Approximate values: calculated results with some random noise added.

[approximate HSE06] The binding energy (positive if they attract) (between neutral defects) for the Al(Hf)–Ga(Hf) pair in HfZrO4 (HZO) (Pc, modeled as an ordered alloy) (remark: the host may rearrange around Al_Hf–Ga_Hf(0)) is 1.4 eV.
Next is the C(Si)–Ni(i) pair in Si (silicon), where approximate HSE06 puts the binding energy (positive if they attract) (between neutral defects) at about -0.01 eV.
Entry for the C(O)–Ti(Hf) pair in HfZrO4 (HZO) (Pc, modeled as an ordered alloy): approximate HSE06 binding energy (positive if they attract) (between neutral defects) = about 1.2 eV.
What does approximate HSE06 give for the binding energy (positive if they attract) (between neutral defects) of In on Sn's site next to In on Sn's site in alpha-SnO (P4/nmm)? 0.16 eV.
Property: binding energy (positive if they attract) (between neutral defects); system: the C(O)–Sr(Hf) pair in HfZrO4 (HZO) (Pc, modeled as an ordered alloy); approximate HSE06 value: 5.25 eV.
What does approximate HSE06 give for the binding energy (positive if they attract) (between neutral defects) of Be on B's site next to C on As's site in cubic BAs (F-43m) (remark: Be_B–C_As(0) may not be converged)? about 0.83 eV.
The approximate HSE06 data give the binding energy (positive if they attract) (between neutral defects) for the B(Ga)–Si(As) pair in GaAs (gallium arsenide) (remark: B_Ga–Si_As(-1) can rearrange into a lower defect) as -0.10 eV.
Result for the Ti(Ga)–v(O) pair in monoclinic gallium oxide, approximate HSE06 level, binding energy (positive if they attract) (between neutral defects): about 0.0 eV.
The approximate HSE06 binding energy (positive if they attract) (between neutral defects) for the C(N)–P(Si) pair in Si2N2O (disilicon dinitride oxide) (Cmc21) is 4.5 eV.
Using approximate HSE06, we find that the binding energy (positive if they attract) (between neutral defects) for the Ga(As)–O(As) pair in GaAs (gallium arsenide) is 0.91 eV.
Evaluating the binding energy (positive if they attract) (between neutral defects) for the N(O)–Sc(Mg) pair in MgO (magnesium oxide) with approximate HSE06 gives 4.76 eV.
The approximate HSE06 number for the binding energy (positive if they attract) (between neutral defects) of the Ba(Hf)–C(O) pair in m-hafnium oxide (remark: the host may rearrange around Ba_Hf(0)) is 5.7 eV.
Question: For Al on Ti's site next to F on O's site in rutile TiO2 (P42/mnm) (remark: sensitive to the host's soft mode), what is the binding energy (positive if they attract) (between neutral defects) in approximate HSE06? Answer: about 3.1 eV.
In the approximate HSE06 description of the Ca(Al)–Mg(Al) pair in alpha-alumina, the binding energy (positive if they attract) (between neutral defects) is 0.6 eV.
According to approximate HSE06, the binding energy (positive if they attract) (between neutral defects) for Sn on Hf's site next to interstitial N in monoclinic HfO2 (P21/c) (remark: N_i can rearrange into a lower defect) equals 0.25 eV.
The approximate HSE06 result for the binding energy (positive if they attract) (between neutral defects) of the Hf(Si)–Zr(Si) pair in alpha-quartz silica (P3221) is 0.14 eV.
The binding energy (positive if they attract) (between neutral defects) that approximate HSE06 assigns to the Ga(Si)–Li(i) pair in alpha-quartz silica (P3221) (remark: Ga_Si–Li_i can rearrange into a lower defect) is 7.2 eV.
We consider N on O's site next to N on O's site in wurtzite ZnO (P63mc), for which the approximate HSE06 binding energy (positive if they attract) (between neutral defects) is about 0.35 eV.
